Surrogate-model predictions

| compound | case | theory | remark | result |
|---|---|---|---|---|
| 4H-SiC | Ge occupying one Si site adjacent to the Mn interstitial | ML-estimated HSE06 | shallow levels aren't counted | transition level above valence band (0/-1) 3.14 eV |
| monoclinic HfO2 | interstitial K next to interstitial Na | ML-estimated HSE06 | - | neutral-state association energy 0.66 eV |